Surrogate-model predictions

ML-r2SCAN+rVV10 run on interface between Al(111) and Mo2C(110) (remark: this method has passed no lab check, and failed one on pairs that react) finished: separation work = 3.78 J/m2
ML-r2SCAN+rVV10 run on Fm-3m Co2FeAl(111) on Cmcm Fe3Al2Si4(021) finished: ideal work of separation (W_sep) = 4.42 J/m2
ML-r2SCAN+rVV10 run on cubic C(100) with a NbTe2(10-1) overlayer (remark: this method failed a lab check: work of separation) finished: ideal work of separation (W_sep) = 1.33 J/m2
ML-r2SCAN+rVV10 run on P-6m2 NbN(10-10) on Pm-3m NiAl(110) finished: ideal work of separation (W_sep) = 2.31 J/m2
ML-r2SCAN+rVV10 run on P63/mmc TiSe(10-10) on P-3m1 Ac2O3(0001) (remark: this method failed a lab check: work of separation) finished: ideal work of separation (W_sep) = 1.04 J/m2
ML-r2SCAN+rVV10 run on AlInN2(100) [wurtzite (11-20)] with a Zr5Te4(100) overlayer (remark: this method failed a lab check: work of separation) finished: ideal work of separation (W_sep) = 0.69 J/m2
ML-r2SCAN+rVV10 run on Ti3InN(100) with a TaN(11-20) (P-62m) overlayer finished: ideal work of separation (W_sep) = 4.62 J/m2
ML-r2SCAN+rVV10 run on Pnnm CuSe2(010) on Cmcm CaTi2O4(001) finished: ideal work of separation (W_sep) = 1.54 J/m2